# Predictions of a model fitted to DFT (not calculations)

MgSr₂Te₂ (space group C2/m) | ML-r2SCAN+rVV10 | highest plasma frequency ωp in any direction 1.14 eV
W2GeSb2TiO12 (space group Cmm2) | ML-r2SCAN+rVV10 | cohesive energy 5.77 eV per atom
FrCs2Sb (space group Pmmn) | ML-r2SCAN+rVV10 shifted to the HSE06 gap | refractive index at 589 nm for light polarized along c 2.89
Sr₄GdO₁₀B₃ (space group Cm) | ML-r2SCAN and HSE06 | max. thickness-shear k² 6.1 %
In₃Sc₄La₉O₅ (space group Imma) | ML-r²SCAN | ε2^inter(1.25 eV) 25.3
Na₇O₂IBr₂ (space group I4/mmm) | ML-r2SCAN+SOC | SOC-corrected r2SCAN band gap 2.72 eV
GaWIr₂ (space group P4/mmm) | ML-r²SCAN | R at λ = 450 nm 53.4 %
interface between Zn(0001) and KTaO₃(110) | ML-r2SCAN+rVV10 (remark: this method failed a lab check) | work of adhesion (lesser of the work of separation and twice the metal surface energy) 0.52 J m-2
Y2PdHfSe6 (space group P21/c) | ML-r2SCAN+rVV10 | magnetic moment per atom 0.000 Bohr magnetons per atom
Sb₂IrCu (space group Pmm2) | ML-r²SCAN | ε2^inter(1.5 eV) 24.0
Ti₂Ni₂K (space group I4/mmm) | ML-r²SCAN | mean-field estimate of the ordering temperature 76 K
non-crystalline Ge₂₄.₁Y₆.₂Ti₄.₁O₆₅.₆ | ML-r2SCAN+rVV10 (remark: a learned potential made the glass) | average number of nearest neighbors per cation 4.79